These calculated values have been blurred a little, so none is exact.

[approximate HSE06] The metastable trap level E_t − E_v (−/2−) for a complex of H at an interstitial site and Zr-site La in zircon-type ZrSiO4 is about 3.79 eV.
For the valence band offset E_v(KHgF3) − E_v(Zn2SnO4) for the Pm-3m KHgF3(110)/Imma Zn2SnO4(100) [spinel (110)] interface, the approximate r2SCAN+rVV10 with HSE06 band edges value is 1.09 eV.
Question: For Zn0.875Mg0.125Se0.6875Te0.3125/AlP0.25Sb0.75 on InP(110), what is the valence band offset E_v(Zn0.875Mg0.125Se0.6875Te0.3125) − E_v(AlP0.25Sb0.75) in approximate HSE06 + spin-orbit coupling? Answer: -0.96 eV.
With the approximate r2SCAN functional, the ΔE_seg (Si0.75Ge0.25 bulk → interface) for In incorporated on Ge or Si sites at the boundary between the Si0.75Ge0.25 layer and the underlying Si(001) (sheet concentration of 0.84×10¹⁴ atoms/cm²) (remark: the alloy is an ordered stand-in) works out to about 0.05 eV.
Property: E_mig along [1 0 0]; system: P migration by the interstitial mechanism in HfO2 (Pca21, polar orthorhombic, charge -1); approximate HSE06 value: 0.58 eV.
The approximate HSE06 result for the E_mig along [0 0 1] of vanadium interstitial migration in rutile tin(IV) oxide (q = +3, unpaired electrons: 2) is about 0.8 eV.
The approximate r2SCAN+rVV10 with HSE06 band edges value of the hole injection barrier for P42/mnm RuO2(110) on P4/nmm SnO(001) (remark: this method failed a lab check: a barrier's change between two metals on one substrate) is 0.5 eV.
Going by approximate r2SCAN, the ΔE_seg (GaAs bulk → interface) for the S-on-As substitutional defect at the interface of Al0.5Ga0.5As on (001)-oriented GaAs (sheet concentration of 0.78×10¹⁴ atoms/cm²) should be about -0.21 eV.
System: a complex of O-site N and O-site F in rhombohedral perovskite lanthanum aluminium oxide (remark: the host may rearrange around F_O–N_O(+2)); functional: approximate HSE06; trap level E_t − E_v (2+/+): 1.31 eV.
For O on S's site next to Re on Mo's site in 2H-MoS2 (P63/mmc) (remark: the donor level of Re_Mo is probably too deep), the pairing energy (positive if bound) for neutral pair from neutral constituents at the approximate HSE06 level of theory is -0.7 eV.
Checked the approximate r2SCAN energy of an interstitial in bulk Si relative to the main interface site for Na_i at the Si0.5Ge0.5/Si(111) heterointerface (sheet concentration of 1.95×10¹⁴ atoms/cm²) (remark: the alloy is an ordered stand-in) and got 0.24 eV.
The short answer is that the approximate r2SCAN+rVV10 with HSE06 band edges conduction band offset E_c(Mo0.25W0.75S2) − E_c(PtSSe) for Mo0.25W0.75S2 on PtSSe is about -0.05 eV.
For the CoSi2(111)/single-layer TiS3 junction, approximate r2SCAN+rVV10 gives the unrelaxed separation energy per unit area as about 0.49 J m⁻².
The entry for the interface between CuZn(110) and orthorhombic perovskite-type LaInO3(100) records the approximate r2SCAN+rVV10 with HSE06 band edges electron injection barrier as about 1.52 eV.
According to approximate HSE06, the E_mig along [0 0 1] for Zr migration by the interstitial mechanism in SiO2 (P3221, α-quartz, charge +2, unpaired electrons: 2) equals 0.68 eV.
The table lists the approximate HSE06 (VASP, unrelaxed, k points: 2) segregation energy E_seg from the bulk for the phosphorus impurity replacing the silicon atom at site 1 (surrounded by 4 Si) in atomic layer 4 of sample 3 of an amorphous Ni0.50(Si,Ge)0.50 contact to Si0.5Ge0.5 as about -1.03 eV.
With approximate r2SCAN+rVV10 with HSE06 band edges, the conduction band offset E_c(LaOCl) − E_c(CdCl2) for LaOCl/CdCl2 bilayer is 1.54 eV.
Applied to P_Si at the a-Ti0.50(Si,Ge)0.50/Si0.5Ge0.5 interface (wide sample 10, layer 3, site 1, nearest neighbors: 1 Ge, 3 Si), approximate r2SCAN (VASP, relaxed) gives the electron barrier height shift as about -0.32 eV.
